Estimates, from a fitted model

For each compound: ML-estimated bandgap [eV]; ML-estimated hardness [GPa]; ML-estimated melting point [K]; ML-estimated Debye temperature [K]
AlP2H18C6Cl3: 5.49, 1.1, 301, 240
FeCa5Ge4O14: 3.18, 5.5, 1648, 433
SrIn2Se4: 2.38, 1.6, 1246, 196
MnCu2Ge2Se6 (I4/mcm): 1.45, 2.5, 950, 211
Ag2SbI5: 2.03, 0.66, 621, 110
Rb1.82Cs0.18SeBr6: 2.08, 0.77, 869, 135
AlBaN3Zn2: 2.45, 9, 1588, 428
Ga0.37Al0.63P: 2.41, 7.6, 1941, 479
Cs2AgBi0.34Sb0.66Br6 (Fm-3m): 2.13, 0.76, 810, 138
K2Te2O7: 3.05, 3.4, 1189, 367
Tb2Cs4Te5: 2.04, 0.9, 1310, 125
Pb0.85Ni0.15O: 2.20, 2.4, 1125, 183
Zn6P7: 1.34, 5.5, 1141, 385
K0.2Na1.8Fe0.05Cu0.925O2: 1.53, 3.3, 1093, 368
GeS0.37Se0.63: 1.32, 1.3, 875, 235
NbCeSe4 (C2/c): 1.08, 2.6, 1553, 221